Estimated by a model fitted to DFT

Compound & Space group & System & Theory & Remark & Result \\
\hline
zinc-blende AlAs & F-43m & Hf on Al's site next to interstitial Al & surrogate hybrid DFT (HSE06) & shallow levels aren't counted & charge-state transition level (3+/4+) referenced to the VBM 0.39 eV \\
diamond (C) & - & manganese in an interstitial position next to a substitutional oxygen impurity & ML-estimated hybrid DFT (HSE06) & shallow levels aren't counted & charge-state transition level (+/2+) referenced to the VBM 0.15 eV \\
θ-Al2O3 & - & fluorine in an interstitial position next to oxygen-site carbon & estimated hybrid DFT (HSE06) & shallow levels aren't counted & charge-state transition level (3-/2-) referenced to the VBM 5.27 eV \\
hexagonal GeO2 & - & oxygen-site silicon next to oxygen-site carbon & estimated hybrid DFT (HSE06) & shallow levels aren't counted & charge-state transition level (3+/4+) under the CBM 4.65 eV \\
4H-SiC & P63mc & F on C's site next to S on C's site & surrogate hybrid DFT (HSE06) & shallow levels aren't counted & charge-state transition level (0/+) referenced to the VBM 2.76 eV \\
baddeleyite-type HfO2 & - & sodium in an interstitial position next to nitrogen in an interstitial position & ML-hybrid DFT (HSE06) & shallow levels aren't counted & charge-state transition level (2+/3+) referenced to the VBM 1.8 eV \\
h-BN & No. 194 & nitrogen-site selenium next to boron-site aluminum & estimated hybrid DFT (HSE06) & - & E_bind (positive if bound) for Al(B)^- + Se(N)^0 ⇌ (Al(B)–Se(N))^- 2.99 eV \\
2H-MoS2 & No. 194 & molybdenum-site lithium next to molybdenum-site aluminum & surrogate hybrid DFT (HSE06) & - & E_bind (positive if bound) for Al(Mo)^- + Li(Mo)^- ⇌ (Al(Mo)–Li(Mo))^2- 0.68 eV \\
HfSiO4 & I41/amd & Al on Hf's site next to interstitial H & surrogate hybrid DFT (HSE06) & shallow levels aren't counted & charge-state transition level (2-/0) referenced to the VBM 5.51 eV \\
monoclinic ZrO2 & No. 14 & zirconium-site germanium next to zirconium-site carbon & surrogate hybrid DFT (HSE06) & - & E_bind (positive if bound) for C(Zr)^0 + Ge(Zr)^2- ⇌ (C(Zr)–Ge(Zr))^2- 0.99 eV \\
Al1 N1 & - & aluminum-site scandium next to nitrogen-site chlorine & surrogate hybrid DFT (HSE06) & - & E_bind (positive if bound) for Cl(N)^+ + Sc(Al)^0 ⇌ (Cl(N)–Sc(Al))^+ 0.5 eV \\
α-quartz SiO2 & No. 154 & oxygen-site nitrogen next to silicon-site silver & ML-estimated hybrid DFT (HSE06) & shallow levels aren't counted & charge-state transition level (3-/2-) referenced to the VBM 5.65 eV \\
garnet Y3Al5O12 & - & Zr(i) migration, 4+ charge state & estimated DFT (r2SCAN) & - & migration barrier 1.62 eV \\
A-La2O3 & - & lanthanum-site molybdenum next to lanthanum-site arsenic & ML-hybrid DFT (HSE06) & shallow levels aren't counted & charge-state transition level (4+/5+) referenced to the VBM 2.1 eV \\
2H-WS2 & - & copper in an interstitial position next to tungsten-site potassium & ML-hybrid DFT (HSE06) & shallow levels aren't counted & charge-state transition level (-/0) referenced to the VBM 0.42 eV \\
ordered Hf0.5Zr0.5O2 & No. 7 & zirconium-site tantalum next to hafnium-site gallium, an ordered alloy & ML-hybrid DFT (HSE06) & - & E_bind (positive if bound) for Ga(Hf)^- + Ta(Zr)^3- ⇌ (Ga(Hf)–Ta(Zr))^4- -0.12 eV \\
beta-Ga2O3 & C2/m & Nb on Ga's site next to Re on Ga's site & ML-hybrid DFT (HSE06) & - & E_bind (positive if bound) for Nb(Ga)^2+ + Re(Ga)^+ ⇌ (Nb(Ga)–Re(Ga))^3+ -0.58 eV \\
Ga1 N1 & - & gallium-site yttrium next to gallium-site tin & ML-predicted hybrid DFT (HSE06) & - & E_bind (positive if bound) for neutral defects -0.03 eV \\
Cd1 Te1 & - & cadmium-site titanium next to tellurium-site nitrogen & ML-estimated hybrid DFT (HSE06) & - & E_bind (positive if bound) for N(Te)^- + Ti(Cd)^+ ⇌ (N(Te)–Ti(Cd))^0 0.52 eV \\
wurtzite ZnO & P63mc & I on O's site next to Si on Zn's site & ML-hybrid DFT (HSE06) & - & E_bind (positive if bound) for neutral defects -0.98 eV \\
zinc-blende GaSb & F-43m & Mo on Ga's site next to interstitial Fe & ML-predicted hybrid DFT (HSE06) & shallow levels aren't counted & charge-state transition level (0/+) referenced to the VBM 0.3 eV \\
As1 Ga1 & - & gallium monovacancy next to gallium-site barium & ML-predicted hybrid DFT (HSE06) & shallow levels aren't counted & charge-state transition level (2-/-) referenced to the VBM 0.68 eV \\
CuAu-type In0.5Ga0.5As & - & indium-site manganese next to indium-site magnesium, an ordered alloy & ML-predicted hybrid DFT (HSE06) & shallow levels aren't counted & charge-state transition level (2-/-) referenced to the VBM 0.46 eV \\
cuprite Cu2O & - & Br(i) migration, 1- charge state & ML-DFT (r2SCAN) & - & migration barrier 0.26 eV \\